compound; symmetry; system; theory; remark; result
ZnCuZr2GeAs; P-6m2; -; ML-DFT-r2SCAN; -; G 68 GPa
MgGe2O5; Pnnn; -; ML-DFT-r2SCAN; -; effective mass of holes 4 mₑ
CsLaSiO4; P21/c; -; ML-DFT-r2SCAN; -; G 30 GPa
a-Si10Sb21S69; -; -; ML-DFT-HSE06; a learned potential made the glass; predicted band gap excluding tail states 2.5 eV
KNbO3/BaxSr1−xTiO3 (x = 0.5) heterojunction, pseudomorphic on LaScO3(001); -; -; an ML model of a dielectric-dependent hybrid + SOC; this method failed a lab check; CBO (Ba0.5Sr0.5TiO3 relative to KNbO3) 0.5 eV
Ti2C (dititanium carbide); P-3m1; neutral missing C atom, C-rich; ML-DFT-r2SCAN; -; formation enthalpy 2.7 eV
tetragonal SrWO4(101) deposited on cubic Cu3TaSe4(100); -; -; ML-r²SCAN+rVV10 with HSE06 band edges; -; VBO (SrWO4 relative to Cu3TaSe4) -2.1 eV
interface between V(110) and PtSi(210); -; -; ML-r²SCAN+rVV10; this method failed a lab check; reversible work per unit area to separate the interface into two free surfaces 4.0 J/m^2